* F-43m AlAs(100) on I4/m Ba2CaMoO6(001): ML-r²SCAN+rVV10 with HSE06 band edges valence band lineup (film measured from the substrate) 2.7 eV
* Pnma Cs2S(001) on P63/mmc YCuO2(11-22), fit 2: ML-r²SCAN+rVV10 with HSE06 band edges valence band lineup (film measured from the substrate) 0.4 eV
* SiC(110) (F-43m)/monoclinic HfS₃(001) junction: ML-r²SCAN+rVV10 with HSE06 band edges valence band lineup (film measured from the substrate) 0.1 eV
* Fm-3m RbBr(110) on F-43m InP(100): ML-r²SCAN+rVV10 with HSE06 band edges valence band lineup (film measured from the substrate) -2.4 eV
* tetragonal Rb₂HgO₂(001)/orthorhombic Pb₃O₄(110) junction: ML-r²SCAN+rVV10 with HSE06 band edges valence band lineup (film measured from the substrate) 0.2 eV
* cubic SrN₂O₆(110)/hexagonal BaNiO₃(10-10) junction: ML-r²SCAN+rVV10 with HSE06 band edges valence band lineup (film measured from the substrate) -1.9 eV
* P4/nmm BaHI(001) on I4/mmm Th2N2Te(101), fit 2: ML-r²SCAN+rVV10 with HSE06 band edges valence band lineup (film measured from the substrate) -2.7 eV
* F-43m ScPtSb(110) on R3m Sb2TeSe2(0001), fit 2: ML-r²SCAN+rVV10 with HSE06 band edges valence band lineup (film measured from the substrate) 0.9 eV
* orthorhombic NdRhO₃(100)/rhombohedral BaTiF₆(01-12) junction: ML-r²SCAN+rVV10 with HSE06 band edges (remark: 4f levels left out) valence band lineup (film measured from the substrate) 4.6 eV
* cubic CdTe(110)/tetragonal Si₃Ge(210) [diamond structure (310)] junction: ML-r²SCAN+rVV10 with HSE06 band edges valence band lineup (film measured from the substrate) -0.7 eV
* marcasite-type OsSb₂(101)/monoclinic In₆S₇(101) junction: ML-r²SCAN+rVV10 with HSE06 band edges valence band lineup (film measured from the substrate) 0.1 eV
* monoclinic Ga₂S₃(010)/tetragonal HfO₂(100) junction: ML-r²SCAN+rVV10 with HSE06 band edges valence band lineup (film measured from the substrate) 2.3 eV
* Fm-3m NaCl(110) on Fm-3m SrF2(110): ML-r²SCAN+rVV10 with HSE06 band edges valence band lineup (film measured from the substrate) 2.3 eV
* tetragonal Ba₄Sb₂O(001)/hexagonal MoTe₂(0001) junction, fit 2: ML-r²SCAN+rVV10 with HSE06 band edges valence band lineup (film measured from the substrate) 0.9 eV
* orthorhombic SiS₂(010)/tetragonal HfO₂(100) junction: ML-r²SCAN+rVV10 with HSE06 band edges valence band lineup (film measured from the substrate) -0.2 eV
* orthorhombic KNbO₃(100)/rhombohedral Bi₂Te₂Se(0001) junction: ML-r²SCAN+rVV10 with HSE06 band edges valence band lineup (film measured from the substrate) -1.1 eV
* rhombohedral SrCN₂(01-12)/cubic RuS₂(100) junction: ML-r²SCAN+rVV10 with HSE06 band edges valence band lineup (film measured from the substrate) -0.6 eV
* trigonal MgCl₂(0001)/cubic Li₂AgSb(110) junction: ML-r²SCAN+rVV10 with HSE06 band edges valence band lineup (film measured from the substrate) -6.0 eV
* rhombohedral CaGa₂As₂(10-14)/tetragonal ZnF₂(100) junction, fit 3: ML-r²SCAN+rVV10 with HSE06 band edges valence band lineup (film measured from the substrate) 5.9 eV
* tetragonal Ag₂BaGeS₄(110)/cubic SrZrO₃(110) junction: ML-r²SCAN+rVV10 with HSE06 band edges valence band lineup (film measured from the substrate) 2.3 eV
* tetragonal MgF₂(101)/monoclinic In₆S₇(101) junction: ML-r²SCAN+rVV10 with HSE06 band edges valence band lineup (film measured from the substrate) -5.6 eV
* Fm-3m SrCl2(111) on Immm CsS(011): ML-r²SCAN+rVV10 with HSE06 band edges valence band lineup (film measured from the substrate) -4.3 eV
* cubic CaTe(100)/loellingite FeAs₂(010) junction, fit 2: ML-r²SCAN+rVV10 with HSE06 band edges valence band lineup (film measured from the substrate) 0.2 eV
* R3m RbIO3(11-20) on P-4m2 InGaP2(112) [zincblende (110)]: ML-r²SCAN+rVV10 with HSE06 band edges valence band lineup (film measured from the substrate) -2.5 eV